# Properties predicted by machine learning

* Sr$_3$TiO$_5$(101) surface [I4/mcm]: ML-r2SCAN meta-GGA predicted gap at face 2.60 eV
* MgHgO$_2$(01-15) surface [R-3m]: ML-r2SCAN meta-GGA predicted gap at face 1.75 eV
* La$_4$Zr$_3$O$_{12}$(01-1) surface [P-1]: ML-r2SCAN meta-GGA predicted gap at face 4.05 eV
* Mg$_2$OF$_2$(010) surface [C2/m]: ML-r2SCAN+rVV10 predicted gap at face 4.15 eV